{"formula": "Mg4GeBi2 (110) surface", "sg": "I-42d, no. 122", "xc": "ML-r2SCAN+rVV10", "E_surf [J/m^2]": 0.56}
{"formula": "KHgSbSe3 (001) surface", "sg": "P2_1/c, no. 14", "xc": "ML-r2SCAN+rVV10", "E_surf [J/m^2]": 0.28}